# Output of a DFT surrogate for materials that may not exist

Crystal & Functional & Gibbs free energy of grain boundary segregation [eV] \\
\hline
platinum containing dissolved bismuth at 650 kelvin & ML-r²SCAN & -0.7 \\
cobalt containing dissolved zinc at 650 kelvin & ML-r²SCAN & -0.2 \\
aluminum containing dissolved indium at 900 kelvin & ML-r²SCAN & -0.5 \\
cobalt containing dissolved nitrogen at 600 kelvin & ML-r²SCAN & -0.6 \\
aluminum containing dissolved oxygen at 700 kelvin & ML-r²SCAN & -0.3 \\
copper containing dissolved cadmium at 900 kelvin & ML-r²SCAN & -0.5 \\
aluminum containing dissolved yttrium at 500 kelvin & ML-r²SCAN & -0.9 \\
tungsten containing dissolved lanthanum at 550 kelvin & ML-r²SCAN & -2.7 \\
nickel containing dissolved iridium at 750 kelvin & ML-r²SCAN & -0.2 \\
gold containing dissolved ruthenium at 700 kelvin & ML-r²SCAN & -0.1 \\
aluminum containing dissolved mercury at 450 kelvin & ML-r²SCAN & -0.4 \\
nickel containing dissolved gold at 550 kelvin & ML-r²SCAN & -0.6 \\
platinum containing dissolved nitrogen at 750 kelvin & ML-r²SCAN & -0.3 \\
palladium containing dissolved carbon at 600 kelvin & ML-r²SCAN & -0.2 \\
titanium containing dissolved thallium at 500 kelvin & ML-r²SCAN & -0.3 \\
tantalum containing dissolved rhodium at 500 kelvin & ML-r²SCAN & -0.6 \\
cobalt containing dissolved scandium at 650 kelvin & ML-r²SCAN & -0.8 \\
Co in Pt at 500 K & ML-r²SCAN & 0.0 \\
gold containing dissolved potassium at 450 kelvin & ML-r²SCAN & -1.0 \\
gold containing dissolved copper at 900 kelvin & ML-r²SCAN & -0.2 \\
copper containing dissolved selenium at 700 kelvin & ML-r²SCAN & -0.8 \\
titanium containing dissolved hydrogen at 550 kelvin & ML-r²SCAN & 0.0 \\
ruthenium containing dissolved chromium at 650 kelvin & ML-r²SCAN & -0.2 \\
Zn in Ni at 800 K & ML-r²SCAN & -0.2 \\
platinum containing dissolved manganese at 600 kelvin & ML-r²SCAN & 0.1 \\
iridium containing dissolved fluorine at 700 kelvin & ML-r²SCAN & -1.5 \\
nickel containing dissolved antimony at 400 kelvin & ML-r²SCAN & -0.8 \\
Ga in Rh at 700 K & ML-r²SCAN & -0.3 \\
aluminum containing dissolved indium at 850 kelvin & ML-r²SCAN & -0.5 \\
Ga in Cu at 400 K & ML-r²SCAN & -0.2 \\
Pd in Au at 900 K & ML-r²SCAN & -0.1 \\
cobalt containing dissolved lithium at 400 kelvin & ML-r²SCAN & -0.3 \\